1. Na₆MgCl₈ Suzuki phase: ML-r2SCAN+rVV10 vibrational Helmholtz energy A_vib at 200 K 6.4 meV atom⁻¹
2. KDy₂CuO₄ (P6₃/mmc): ML-r2SCAN+U vibrational Helmholtz energy A_vib at 200 K 33.8 meV atom⁻¹
3. Ca₂NiF₆ (P2₁/c): ML-r2SCAN+U vibrational Helmholtz energy A_vib at 200 K 35.7 meV atom⁻¹
4. Cs₂RbBiCl₆ (P2₁/c): ML-r2SCAN+rVV10 vibrational Helmholtz energy A_vib at 200 K -28.2 meV atom⁻¹
5. PrAu₂Ir₂ (I4/mmm): ML-DFT (r2SCAN) vibrational Helmholtz energy A_vib at 200 K -19.0 meV atom⁻¹
6. TcOsSb₄ (P2/m): ML-DFT (r2SCAN) vibrational Helmholtz energy A_vib at 200 K 4.3 meV atom⁻¹
7. BaRhZn₂ (Cmcm): ML-DFT (r2SCAN) vibrational Helmholtz energy A_vib at 200 K -14.8 meV atom⁻¹
8. TiOs6Ge6 (P6/mmm): ML-DFT (r2SCAN) vibrational Helmholtz energy A_vib at 200 K 6.3 meV atom⁻¹